Estimates, from a fitted model

For each compound: ML-estimated incompressibility [GPa]; ML-estimated hardness [GPa]; ML-estimated enthalpy of formation [eV atom⁻¹]; ML-estimated thermal conductivity [W/(cm K)]; ML-estimated Debye temperature [K]
barium cuprate: 85, 4.12, -1.87, 0.028, 326
tetragonal AlS₂Tl (I4̄2d): 34.2, 1.18, -1.00, 0.011, 195
Cs₀.₈₃Fe₁.₇₂Se₁.₉₈S₀.₀₂: 21.8, 1.71, -0.75, 0.011, 167
SrPdBi2: 58, 1.89, -0.68, 0.13, 175
orthorhombic As₃CrLa (Pbcm): 98, 4.60, -0.81, 0.045, 279
Ga₃Ge₆V₂: 101, 4.71, -0.14, 0.08, 368
YC3 (C2/m): 99, 8.4, -0.16, 0.27, 430
InS2: 52, 2.64, -0.58, 0.024, 248
Ir0.5Ru0.5 (Fm-3m): 329, 2.85, -0.03, 1.1, 451
Al₂₅Mn₈: 105, 4.78, -0.21, 0.17, 531
AsP₄: 29.9, 4.51, -0.04, 0.11, 290
Cu₃W: 185, 4.22, 0.19, 0.27, 328
Fe5C2: 182, 11.1, 0.07, 0.13, 464
Co₂H₂Mn₃O₁₂S: 75, 6.2, -1.61, 0.025, 439
HO₂V: 131, 9.5, -2.04, 0.08, 592
BaSn1.6Sb0.4Rh: 57, 3.49, -0.74, 0.09, 212
MgSnCl6 (R-3): 16.0, 1.22, -1.53, 0.015, 226
FeMoF: 162, 6.1, -1.03, 0.08, 380
tetragonal BrGaO₂Pb (I4/mmm): 48.7, 2.48, -1.59, 0.015, 213
monoclinic CEr₂N₆Zr₄ (P2₁/c): 205, 20.7, -1.80, 0.11, 563
GeTi: 135, 8.4, -0.68, 0.078, 473
NbO₇Pr₃: 120, 7.1, -3.53, 0.009, 415
GaMgTiZr: 85, 4.16, -0.34, 0.17, 348
Co₄Nb₂S₉: 49.9, 4.30, -0.80, 0.027, 316
CoY: 78, 2.63, -0.17, 0.14, 292
NbTe₄Y: 36.2, 1.90, -0.89, 0.016, 183
orthorhombic Pt₃Ta₂ (Pnma): 258, 5.1, -0.67, 0.16, 285
Ce₂Sr₂.₅Mg₀.₅: 17.0, 0.63, -0.04, 0.035, 146
AsBe: 87, 6.7, -0.25, 0.13, 481
C₂KNiRb: 31.2, 2.74, -0.01, 0.025, 227
cubic strontium hexafluorozirconate (Fm3̄m): 35.7, 2.41, -4.08, 0.031, 279
ErGaO₃: 186, 12.2, -3.14, 0.070, 486